Surrogate-model predictions for possibly hypothetical materials:

Compound; Theory; Remark; Result
interface of Ge0.90625Si0.09375 with GaAs, (001) orientation, at the in-plane lattice constant of Si0.75Ge0.25; ML-HSE06 + SOC; this method failed a lab check; ΔEv (Si0.09375Ge0.90625 relative to GaAs) 0.5 eV
In0.25Al0.25Ga0.5As0.75P0.25/In0.0625Al0.9375As0.1875P0.8125 on Si0.03Ge0.97(001); ML-HSE06 + SOC; this method failed a lab check; ΔEv (In0.25Al0.25Ga0.5As0.75P0.25 relative to In0.0625Al0.9375As0.1875P0.8125) 0.6 eV
interface of Ga0.5In0.5P with In0.625Al0.3125Ga0.0625P, (110) orientation, at the in-plane lattice constant of GaAs; ML-HSE06 + SOC; this method failed a lab check; ΔEv (In0.5Ga0.5P relative to In0.625Al0.3125Ga0.0625P) 0.1 eV
interface of InAs with In0.125Ga0.875As0.125Sb0.875, (001) orientation, at the in-plane lattice constant of InP; ML-HSE06 + SOC; this method failed a lab check; ΔEv (InAs relative to In0.125Ga0.875As0.125Sb0.875) -0.7 eV
interface of Zn0.125Mg0.875S0.875Se0.125 with ZnS0.625Se0.125Te0.25, (001) orientation, at the in-plane lattice constant of GaAs; ML-HSE06 + SOC; this method failed a lab check; ΔEv (Zn0.125Mg0.875S0.875Se0.125 relative to ZnS0.625Se0.125Te0.25) -1.6 eV
InAs0.6875P0.3125/In0.8125Ga0.1875As on InAs(001); ML-HSE06 + SOC; this method failed a lab check; ΔEv (InAs0.6875P0.3125 relative to In0.8125Ga0.1875As) -0.1 eV
interface of Ga0.5625In0.4375As with In0.1875Ga0.8125As0.875Sb0.125, (001) orientation, at the in-plane lattice constant of In0.375Al0.625As; ML-HSE06 + SOC; this method failed a lab check; ΔEv (In0.4375Ga0.5625As relative to In0.1875Ga0.8125As0.875Sb0.125) -0.1 eV
interface of Al0.5In0.5As with Ga0.375In0.625As, (001) orientation, at the in-plane lattice constant of InP; ML-HSE06 + SOC; this method failed a lab check; ΔEv (In0.5Al0.5As relative to In0.625Ga0.375As) -0.3 eV
In0.375Al0.125Ga0.5As0.8125P0.1875/Hg0.3125Cd0.6875S on InP(001); ML-HSE06 + SOC; this method failed a lab check; ΔEv (In0.375Al0.125Ga0.5As0.8125P0.1875 relative to Hg0.3125Cd0.6875S) 1.0 eV
interface of In0.75Ga0.25As0.6875P0.3125 with AlAs, (001) orientation, at the in-plane lattice constant of GaAs0.9375P0.0625; ML-HSE06 + SOC; this method failed a lab check; ΔEv (In0.75Ga0.25As0.6875P0.3125 relative to AlAs) 0.7 eV
interface of InP with Al0.6875Ga0.3125As0.4375Sb0.5625, (001) orientation, at the in-plane lattice constant of InP; ML-HSE06 + SOC; this method failed a lab check; ΔEv (InP relative to Al0.6875Ga0.3125As0.4375Sb0.5625) -0.6 eV
interface of In0.0625Ga0.9375As0.1875P0.8125 with Ga0.8125Al0.1875P, (001) orientation, at the in-plane lattice constant of GaP; ML-HSE06 + SOC; this method failed a lab check; ΔEv (In0.0625Ga0.9375As0.1875P0.8125 relative to Al0.1875Ga0.8125P) 0.3 eV
interface of In0.375Ga0.625As0.3125P0.6875 with AlSb, (110) orientation, at the in-plane lattice constant of Zn0.5625Mg0.4375Te; ML-HSE06 + SOC; this method failed a lab check; ΔEv (In0.375Ga0.625As0.3125P0.6875 relative to AlSb) -0.1 eV
AlAs0.375Sb0.625/In0.9375Ga0.0625As on InAs0.6875Sb0.3125(001); ML-HSE06 + SOC; this method failed a lab check; ΔEv (AlAs0.375Sb0.625 relative to In0.9375Ga0.0625As) 0.0 eV
interface of Zn0.625Cd0.375Se0.3125Te0.6875 with In0.1875Al0.8125As0.3125Sb0.6875, (001) orientation, at the in-plane lattice constant of InAs; ML-HSE06 + SOC; this method failed a lab check; ΔEv (Zn0.625Cd0.375Se0.3125Te0.6875 relative to In0.1875Al0.8125As0.3125Sb0.6875) -0.4 eV
interface of In0.3125Al0.5Ga0.1875As with AlSb0.5625As0.4375, (001) orientation, at the in-plane lattice constant of InAs; ML-HSE06 + SOC; this method failed a lab check; ΔEv (In0.3125Al0.5Ga0.1875As relative to AlAs0.4375Sb0.5625) -0.1 eV